According to ML-r2SCAN, NdMgSiOF7 (P2_1, No. 4) (at 300 K) has a lattice contribution to thermal conductivity in the isotopically pure limit of 2.25 W m-1 K-1.
According to ML-r2SCAN, NiZrF6 (R-3) (at 300 K) has a lattice contribution to thermal conductivity in the isotopically pure limit of 3.7 W m-1 K-1.
According to ML-r2SCAN, BeH2 (P42/mnm) (at 300 K) has a lattice contribution to thermal conductivity in the isotopically pure limit of 47 W m-1 K-1.
At the ML-r2SCAN level, YFeCu2SeS3 (P2_1, No. 4) (at 300 K) shows a lattice contribution to thermal conductivity in the isotopically pure limit of 1.50 W m-1 K-1.
At the ML-r2SCAN+rVV10 level, Hg2Ga2Se2S3 (P-3m1) (at 300 K) shows a lattice contribution to thermal conductivity in the isotopically pure limit of 1.54 W m-1 K-1.
At the ML-r2SCAN+U level, Ba7CuFe8As16O44 (Pm, No. 6) (at 300 K) shows a lattice contribution to thermal conductivity in the isotopically pure limit of 1.74 W m-1 K-1.
At the ML-r2SCAN+rVV10 level, Cs4Ti6W4O29 (Pnma, No. 62) (temperature: 300) shows a κ_L (avg., isotopically pure, 300 K, r2SCAN-BTE) of 0.98 W m-1 K-1.
At the ML-r2SCAN+rVV10 level, Ca2BaGaF9 (P-1, No. 2) (at 300 K) shows a lattice contribution to thermal conductivity in the isotopically pure limit of 1.52 W m-1 K-1.
At the ML-r2SCAN+rVV10 level, Sr8ZnHg3Sb8 (Cmc2_1, No. 36) (at 300 K) shows a lattice contribution to thermal conductivity in the isotopically pure limit of 0.71 W m-1 K-1.
At the ML-r2SCAN level, Li2AgF6 (P2_1/c, No. 14) (at 300 K) shows a lattice contribution to thermal conductivity in the isotopically pure limit of 1.94 W m-1 K-1.
According to ML-r2SCAN+rVV10, MgTlSbTe (R3m, No. 160) (temperature: 300) has a κ_L (avg., isotopically pure, 300 K, r2SCAN-BTE) of 1.71 W m-1 K-1.
At the ML-r2SCAN level, Hg3Al2Se6 (C2, No. 5) (at 300 K) shows a lattice contribution to thermal conductivity in the isotopically pure limit of 0.58 W m-1 K-1.
At the ML-r2SCAN+rVV10 level, Be3PdTe4 (P4_2/mmc, No. 131) (at 300 K) shows a lattice contribution to thermal conductivity in the isotopically pure limit of 28.3 W m-1 K-1.
According to ML-r2SCAN, Tl3Au5S4 (R-3m, No. 166) has a κ_L (avg., isotopically pure, 300 K, r2SCAN-BTE) of 0.39 W m-1 K-1.
According to ML-r2SCAN, BiVO4 (P-1, No. 2) (at 300 K) has a lattice contribution to thermal conductivity in the isotopically pure limit of 1.32 W m-1 K-1.
At the ML-r2SCAN level, AcCdAsSe (Pmmn, No. 59) shows a κ_L (avg., isotopically pure, 300 K, r2SCAN-BTE) of 2.11 W m-1 K-1.
At the ML-r2SCAN+rVV10 level, Cs2Sb8Te5Se5 (R-3m, No. 166) (temperature: 300) shows a κ_L (avg., isotopically pure, 300 K, r2SCAN-BTE) of 0.60 W m-1 K-1.
At the ML-r2SCAN level, GeSeS (Pnna, No. 52) (at 300 K) shows a lattice contribution to thermal conductivity in the isotopically pure limit of 3.6 W m-1 K-1.
At the ML-r2SCAN level, Gd2Cd2Ni2O7 (R3) shows a κ_L (avg., isotopically pure, 300 K, r2SCAN-BTE) of 3.4 W m-1 K-1.
According to ML-r2SCAN+U, SrRh2O4 (Fd-3m, No. 227) (at 300 K) has a lattice contribution to thermal conductivity in the isotopically pure limit of 11.6 W m-1 K-1.
According to ML-r2SCAN+U, Rb2KPuO5 (P-6, No. 174) (at 300 K) has a lattice contribution to thermal conductivity in the isotopically pure limit of 1.31 W m-1 K-1.
At the ML-r2SCAN level, Ba3PdAs2 (Pnma, No. 62) (at 300 K) shows a lattice contribution to thermal conductivity in the isotopically pure limit of 0.90 W m-1 K-1.
At the ML-r2SCAN level, Na3CrO3F3 (R3, No. 146) (at 300 K) shows a lattice contribution to thermal conductivity in the isotopically pure limit of 1.48 W m-1 K-1.
At the ML-r2SCAN level, KBSbO4F (Cc, No. 9) (at 300 K) shows a lattice contribution to thermal conductivity in the isotopically pure limit of 2.05 W m-1 K-1.